compound & functional & remark & result \\
\hline
a-Hf$_{0.8}$Lu$_{0.2}$O$_{1.9}$/InGaSb$_2$ heterojunction & ML-r2SCAN with hybrid band edges & a learned potential made the glass; this method failed a lab check & barrier height for electrons going from InGaSb$_2$ to Hf$_{0.8}$Lu$_{0.2}$O$_{1.9}$ 3.00 eV \\
a-Ta$_2$Ti$_2$O$_9$/ML MoS$_2$ heterojunction & ML-r2SCAN with hybrid band edges & a learned potential made the glass; this method failed a lab check & barrier height for electrons going from MoS$_2$ to Ta$_2$Ti$_2$O$_9$ 0.78 eV \\
a-Ga$_{0.9}$Ba$_{0.1}$O$_{1.45}$/4H-SiC heterojunction & ML-r2SCAN with hybrid band edges & a learned potential made the glass; this method failed a lab check & barrier height for electrons going from 4H-SiC to Ga$_{0.9}$Ba$_{0.1}$O$_{1.45}$ -0.83 eV \\
a-PrO$_{1.29}$N$_{0.14}$/InAs heterojunction & ML-r2SCAN with hybrid band edges & a learned potential made the glass; this method failed a lab check; 4f levels left out & barrier height for electrons going from InAs to Pr$_1$O$_{1.29}$N$_{0.14}$ 2.64 eV \\
a-Zr$_{0.8}$Ba$_{0.2}$O$_{1.8}$/4H-SiC heterojunction & ML-r2SCAN with hybrid band edges & a learned potential made the glass; this method failed a lab check & barrier height for electrons going from 4H-SiC to Zr$_{0.8}$Ba$_{0.2}$O$_{1.8}$ 0.40 eV \\
amorphous Hf0.6Ti0.4O2 on monolayer MoTe2 & ML-r2SCAN with hybrid band edges & a learned potential made the glass; this method failed a lab check & barrier height for electrons going from MoTe$_2$ to Hf$_{0.6}$Ti$_{0.4}$O$_2$ 0.76 eV \\
amorphous Ga0.9Hf0.1O1.33N0.15 on monolayer MoS2 & ML-r2SCAN with hybrid band edges & a learned potential made the glass; this method failed a lab check & barrier height for electrons going from MoS$_2$ to Ga$_{0.9}$Hf$_{0.1}$O$_{1.33}$N$_{0.15}$ 0.45 eV \\
a-Al$_2$Sr$_2$O$_5$/Ge$_7$Sn heterojunction & ML-r2SCAN with hybrid band edges & a learned potential made the glass; this method failed a lab check & barrier height for electrons going from Ge$_7$Sn to Al$_2$Sr$_2$O$_5$ 2.97 eV \\
a-NdO$_2$/GaN heterojunction & ML-r2SCAN with hybrid band edges, after melting in r2SCAN & this method failed a lab check; 4f levels left out & barrier height for electrons going from GaN to NdO$_2$ 1.56 eV \\
a-Zr$_{0.6}$La$_{0.4}$O$_{1.8}$/Si heterojunction & ML-r2SCAN with hybrid band edges & a learned potential made the glass; this method failed a lab check & barrier height for electrons going from Si to Zr$_{0.6}$La$_{0.4}$O$_{1.8}$ 1.57 eV \\
amorphous Al0.5P0.5O1.22N0.52 on InAs & ML-r2SCAN with hybrid band edges & a learned potential made the glass; this method failed a lab check & barrier height for electrons going from InAs to Al$_{0.5}$P$_{0.5}$O$_{1.22}$N$_{0.52}$ 4.46 eV \\
amorphous Al0.6Pr0.4O1.5 on SiGe3 & ML-r2SCAN with hybrid band edges & a learned potential made the glass; this method failed a lab check; 4f levels left out & barrier height for electrons going from SiGe$_3$ to Al$_{0.6}$Pr$_{0.4}$O$_{1.5}$ 2.59 eV \\
a-B$_{0.8}$Ta$_{0.2}$O$_{1.7}$/Si heterojunction & ML-r2SCAN with hybrid band edges & a learned potential made the glass; this method failed a lab check & barrier height for electrons going from Si to B$_{0.8}$Ta$_{0.2}$O$_{1.7}$ 1.66 eV \\
a-Al$_{0.8}$Zr$_{0.2}$O$_{1.6}$/3C-SiC heterojunction & ML-r2SCAN with hybrid band edges & a learned potential made the glass; this method failed a lab check & barrier height for electrons going from 3C-SiC to Al$_{0.8}$Zr$_{0.2}$O$_{1.6}$ 2.50 eV \\
a-Ti$_{0.9}$Ta$_{0.1}$O$_{2.05}$/SiGe heterojunction & ML-r2SCAN with hybrid band edges & a learned potential made the glass; this method failed a lab check & barrier height for electrons going from SiGe to Ti$_{0.9}$Ta$_{0.1}$O$_{2.05}$ 0.49 eV \\
a-Si$_{0.8}$P$_{0.2}$O$_{2.1}$/GaN heterojunction & ML-r2SCAN with hybrid band edges & a learned potential made the glass; this method failed a lab check & barrier height for electrons going from GaN to Si$_{0.8}$P$_{0.2}$O$_{2.1}$ 4.12 eV \\
a-Hf$_{0.6}$Si$_{0.4}$O$_{1.45}$N$_{0.36}$/ML MoS$_2$ heterojunction & ML-r2SCAN with hybrid band edges & a learned potential made the glass; this method failed a lab check & barrier height for electrons going from MoS$_2$ to Hf$_{0.6}$Si$_{0.4}$O$_{1.45}$N$_{0.36}$ 2.13 eV \\
a-La$_{0.9}$Mg$_{0.1}$O$_{1.45}$/Si heterojunction & ML-r2SCAN with hybrid band edges & a learned potential made the glass; this method failed a lab check & barrier height for electrons going from Si to La$_{0.9}$Mg$_{0.1}$O$_{1.45}$ 1.83 eV \\
a-Al$_{0.5}$Zr$_{0.5}$O$_{1.5}$N$_{0.17}$/Ge heterojunction & ML-r2SCAN with hybrid band edges & a learned potential made the glass; this method failed a lab check & barrier height for electrons going from Ge to Al$_{0.5}$Zr$_{0.5}$O$_{1.5}$N$_{0.17}$ 2.21 eV \\
a-Sc$_{0.7}$Ta$_{0.3}$O$_{1.8}$/4H-SiC heterojunction & ML-r2SCAN with hybrid band edges & a learned potential made the glass; this method failed a lab check & barrier height for electrons going from 4H-SiC to Sc$_{0.7}$Ta$_{0.3}$O$_{1.8}$ 0.48 eV \\
a-Ti$_2$Ta$_2$O$_9$/ML MoS$_2$ heterojunction & ML-r2SCAN with hybrid band edges & a learned potential made the glass; this method failed a lab check & barrier height for electrons going from MoS$_2$ to Ti$_2$Ta$_2$O$_9$ 0.78 eV \\
a-Fe$_{0.9}$Ta$_{0.1}$O$_{1.37}$N$_{0.15}$/GaN heterojunction & ML-r2SCAN with hybrid band edges & a learned potential made the glass; this method failed a lab check & barrier height for electrons going from GaN to Fe$_{0.9}$Ta$_{0.1}$O$_{1.37}$N$_{0.15}$ 1.01 eV \\
a-BaS/GaAs heterojunction & ML-r2SCAN with hybrid band edges & a learned potential made the glass; this method failed a lab check & barrier height for electrons going from GaAs to BaS 1.10 eV \\
a-TaO$_{2.14}$N$_{0.24}$/Si heterojunction & ML-r2SCAN with hybrid band edges & a learned potential made the glass; this method failed a lab check & barrier height for electrons going from Si to Ta$_1$O$_{2.14}$N$_{0.24}$ 0.48 eV \\